Learned estimates of DFT results for known or invented materials (not calculations)

ML-r2SCAN meta-GGA predicts that a crystalline WC/a-HfSiO4 gate stack (remark: a learned potential made the glass; this method failed a lab check) has a Φ_m,eff of 4.52 eV. ML-r2SCAN meta-GGA predicts that a RhZn/a-HfO2 gate stack (remark: a learned potential made the glass; this method failed a lab check) has a Φ_m,eff of 4.12 eV. ML-r2SCAN meta-GGA gives crystalline Ir3Sc on amorphous Al2O3 (remark: a learned potential made the glass; this method failed a lab check) a Φ_m,eff of 4.47 eV. ML-r2SCAN meta-GGA gives an IrPt/a-HfO2 gate stack, with 4.5 interfacial O atoms per nm² (remark: a learned potential made the glass; this method failed a lab check) a Φ_m,eff of 5.83 eV. ML-r2SCAN meta-GGA gives a crystalline MoAlC2/a-ZrO2 gate stack (remark: a learned potential made the glass; this method failed a lab check) a Φ_m,eff of 3.83 eV. ML-r2SCAN meta-GGA gives a Ru3Ag/a-Al2O3 gate stack (remark: a learned potential made the glass; this method failed a lab check) a Φ_m,eff of 4.20 eV. ML-r2SCAN meta-GGA gives Ta3Os on amorphous HfO2 with 4.5 O/nm² between them (remark: a learned potential made the glass; this method failed a lab check) a Φ_m,eff of 4.00 eV. ML-r2SCAN meta-GGA predicts that largely disordered PtY on amorphous ZrO2 (remark: a learned potential made the glass; this method failed a lab check) has a Φ_m,eff of 3.52 eV.